# ML estimates for materials that may not exist (not first-principles results)

We ran ML-r2SCAN on a-W0.65Co0.24Ta0.11 (remark: a learned potential made the glass; the modulus is about 15% above a fully relaxed glass's) and found that its E is 204 GPa.

We ran ML-r²SCAN+rVV10 on non-crystalline Ga0.04Sb0.05Te0.91 (remark: a learned potential made the glass) and found that its E is 19.7 GPa.

We ran ML-r²SCAN+rVV10 on non-crystalline Ta0.4Si0.37W0.18In0.05O2.355 (remark: a learned potential made the glass) and found that its E is 61 GPa.

We ran ML-r²SCAN+rVV10 on amorphous Ga50Mg42Sr8 oxynitride with 49% N (remark: a learned potential made the glass) and found that its E is 119 GPa.

We ran ML-r²SCAN+rVV10 on non-crystalline Hf0.56La0.22Sc0.22O1.78 (remark: a learned potential made the glass) and found that its E is 125 GPa.

We ran ML-r²SCAN+rVV10 on non-crystalline Sn0.83P0.09Zn0.08O1.965 (remark: a learned potential made the glass) and found that its E is 115 GPa.

When non-crystalline Sn0.55Zr0.37Zn0.08O1.92 is calculated with ML-r²SCAN+rVV10 (remark: a learned potential made the glass), the E is 129 GPa.

When non-crystalline In0.39Zn0.39Ga0.13Sn0.09O1.35 is calculated with ML-r²SCAN+rVV10 (remark: a learned potential made the glass), the E is 106 GPa.

We ran ML-r²SCAN+rVV10 on non-crystalline As0.5Te0.13Se0.37 (remark: a learned potential made the glass) and found that its E is 17.0 GPa.

We ran ML-r²SCAN+rVV10 on non-crystalline As0.14Te0.51Se0.35 (remark: a learned potential made the glass) and found that its E is 17.2 GPa.

When non-crystalline Ga0.45Y0.33Ta0.22O1.72 is calculated with ML-r²SCAN+rVV10 (remark: a learned potential made the glass), the E is 107 GPa.

When amorphous Al88Ge12 oxide is calculated with ML-r²SCAN+rVV10 (remark: a learned potential made the glass), the E is 156 GPa.

We ran ML-r²SCAN+rVV10 on non-crystalline Al0.95Si0.05O1.525 (remark: a learned potential made the glass) and found that its E is 159 GPa.

We ran ML-r²SCAN+rVV10 on non-crystalline Al0.54H0.46 (density 2.218 g/cm³) (remark: a learned potential made the glass) and found that its E is 105 GPa.

When amorphous Ag19Sn46Te35 is calculated with ML-r²SCAN+rVV10 (remark: a learned potential made the glass), the E is 34.1 GPa.

When amorphous Li53As24W13Zr10 oxide is calculated with ML-r²SCAN+rVV10 (remark: a learned potential made the glass), the E is 65 GPa.

We ran ML-r²SCAN+rVV10 on non-crystalline Si0.49B0.35Ca0.16O1.665 (remark: a learned potential made the glass) and found that its E is 52.9 GPa.

We ran ML-r²SCAN+rVV10 on non-crystalline Si0.52Y0.32Al0.16O1.76 (remark: a learned potential made the glass) and found that its E is 90 GPa.

When a-Ta0.52Y0.28Hf0.2Ox is calculated with ML-r²SCAN+rVV10 (remark: a learned potential made the glass), the E is 110 GPa.

We ran ML-r²SCAN+rVV10 on non-crystalline Ge0.07Sb0.26Te0.26Se0.41 (remark: a learned potential made the glass) and found that its E is 18.7 GPa.

When non-crystalline Ga0.16Ge0.19Sb0.14Se0.51 is calculated with ML-r²SCAN+rVV10 (remark: a learned potential made the glass), the E is 30.6 GPa.

When non-crystalline SiAlZrOxNy (Si:Al:Zr = 70:20:10, O:N = 40:60) is calculated with ML-r²SCAN+rVV10 (remark: a learned potential made the glass), the E is 179 GPa.

We ran ML-r²SCAN+rVV10 on non-crystalline In0.4Ga0.26Zn0.18W0.16O1.65 (remark: a learned potential made the glass) and found that its E is 91 GPa.

We ran ML-r²SCAN+rVV10 on non-crystalline La0.77Sr0.23O1.385 (remark: a learned potential made the glass) and found that its E is 67 GPa.

When non-crystalline Zn0.73Sn0.21In0.06O1.24 is calculated with ML-r²SCAN+rVV10 (remark: a learned potential made the glass), the E is 104 GPa.

We ran ML-r²SCAN+rVV10 on amorphous C49Si29H22 at 2.290 g/cm³ (remark: a learned potential made the glass) and found that its E is 179 GPa.

When non-crystalline Ba0.51Ge0.27Se0.22 is calculated with ML-r²SCAN+rVV10 (remark: a learned potential made the glass), the E is 29.0 GPa.

When non-crystalline Hf0.67Al0.18Zr0.15O1.91 is calculated with ML-r²SCAN+rVV10 (remark: a learned potential made the glass), the E is 151 GPa.

When non-crystalline Ge0.34Si0.16Te0.45S0.05 is calculated with ML-r²SCAN+rVV10 (remark: a learned potential made the glass), the E is 28.1 GPa.

When amorphous Pb49W29Ga22 oxide is calculated with ML-r²SCAN+rVV10 (remark: a learned potential made the glass), the E is 35.4 GPa.

When amorphous Bi60Ba27B13 oxide is calculated with ML-r²SCAN+rVV10 (remark: a learned potential made the glass), the E is 34.3 GPa.

We ran ML-r²SCAN+rVV10 on amorphous Si82Ag18 oxide (remark: a learned potential made the glass) and found that its E is 64 GPa.